A fitted model's guesses (not simulated directly)

Calculations on amorphous Hf39Ni31Al24La6 oxynitride with 13% N with ML-r2SCAN with HSE06's shift (remark: a learned potential made the glass; this method failed a lab check) yield a n at 633 nm of 2.068.
With ML-r2SCAN with HSE06's shift, we obtain for amorphous SnInZnOx (Sn:In:Zn = 81:12:7) (remark: a learned potential made the glass; this method failed a lab check) a n at 633 nm of 2.090.
With ML-r2SCAN with HSE06's shift, we obtain for amorphous Al74Zr26 oxide (remark: a learned potential made the glass; this method failed a lab check) a n at 633 nm of 1.839.
With ML-r2SCAN with HSE06's shift, we obtain for amorphous In0.81Ta0.19O1.69 (remark: a learned potential made the glass; this method failed a lab check) a n at 633 nm of 2.111.
With ML-r2SCAN with HSE06's shift, we obtain for amorphous Si73Ca27 oxynitride with 5% N (remark: a learned potential made the glass; this method failed a lab check) a n at 633 nm of 1.585.
With ML-r2SCAN with HSE06's shift, we obtain for amorphous Hf0.78Ta0.15Si0.07O2.08 (remark: a learned potential made the glass; this method failed a lab check) a n at 633 nm of 2.064.
Calculations on amorphous Al0.65Zr0.3Y0.05O1.65 with ML-r2SCAN with HSE06's shift (remark: a learned potential made the glass; this method failed a lab check) yield a n at 633 nm of 1.876.
Calculations on amorphous silicon aluminum oxynitride (Si0.63Al0.37O0.889N0.618) with ML-r2SCAN with HSE06's shift (remark: a learned potential made the glass; this method failed a lab check) yield a n at 633 nm of 1.771.